compound & symmetry & case & method & ionization energy [eV] \\
\hline
BaSiF6 & R-3m, #166 & (10-10) surface plane & ML-r2SCAN & 9.08 \\
CuOF & P-1, #2 & (001) surface plane & ML-r2SCAN & 6.56 \\
KCs9In2O8 & Pnma, #62 & (101) surface plane & ML-r2SCAN & 2.12 \\
SeO2F2 & P2_1/c, #14 & (100) surface plane & ML-r2SCAN+rVV10 & 9.68 \\
RaAu2O2 & R-3c, #167 & (01-12) surface plane & ML-r2SCAN & 4.08 \\
BaAlRuO6 & P312, #149 & (10-11) surface plane & ML-r2SCAN & 5.86 \\
Pb2CdPoO6 & C2/c & (100) surface & ML-r2SCAN & 5.36 \\
Th3UN6 & R-3, #148 & (21-34) surface plane & ML-r2SCAN & 3.19 \\
EuIBr & Pnma, #62 & (011) surface plane & ML-r2SCAN+rVV10 & 3.71 \\
Ni3CoO4 & Cmmm & (110) surface & ML-r2SCAN & 4.41 \\
Fr8Cs3KH12 & R3, #146 & (0001) surface plane & ML-r2SCAN+rVV10 & 2.99 \\
CaMnMgP2 & P2/m & (11-1) surface & ML-r2SCAN & 3.78 \\
Cs6AgBr5 & C2/m, #12 & (10-1) surface plane & ML-r2SCAN+rVV10 & 4.07 \\
Sc2Ge2O7 & P2_1/c, #14 & (100) surface plane & ML-r2SCAN+rVV10 & 8.05 \\
LiFeF6 & Pna2_1, #33 & (010) surface plane & ML-r2SCAN+U+rVV10 & 9.88 \\
FeOF & Pnma & (101) surface & ML-r2SCAN+rVV10 & 7.34 \\
Al4B6O15 & P21 & (201) surface & ML-r2SCAN+rVV10 & 7.34 \\
Y2CuTiS5 & Cmc21 & (110) surface & ML-r2SCAN & 4.63 \\
SeO3 & P2_1/c, #14 & (010) surface plane & ML-r2SCAN & 9.59 \\
In4GeS4 & Pa-3, #205 & (111) surface plane & ML-r2SCAN & 5.82 \\
C5H3CoN8NaO2 & C2/c, #15 & (010) surface plane & ML-r2SCAN & 5.66 \\
NaCd2AlS4 & I-42m, #121 & (001) surface plane & ML-r2SCAN & 5.59 \\
Fr2RbInCl6 & Fm-3m, #225 & (111) surface plane & ML-r2SCAN & 5.86 \\
CaMnF6 & R-3, #148 & (11-20) surface plane & ML-r2SCAN & 9.45 \\